Estimates, from a fitted model

For each compound: ML-estimated melting point [kelvins]; ML-estimated thermal conductivity [W/(m K)]; ML-estimated volume per atom [Å³]
PdSe3 (Cmmm): 791 4.4 22.1
Si19W11: 2414 55 13.51
RhGa2Sn: 1017 18 17.45
ReZn3 (Pm-3m): 1432 24 14.38
BaBrCl: 1115 1.0 31.3
CsTl2Cl7: 542 0.49 31.3
ordered RbHf0.5Zr0.5SeCl9: 582 0.61 28.8
MoSe: 1411 6.5 19.81
KGa (Pm-3m): 781 3.3 34.3
La3InGe2S10: 1411 1.0 23.8
RbGeSN: 1026 2.5 22.1
Cd0.25Pb0.75F2: 1030 0.8 15.88
MgScGa5: 970 35 18.03
H2Mo2O5: 1165 7.5 9.49
Y26Ni8In9: 1251 4.2 25.7
KCaCl3: 968 1.9 28.6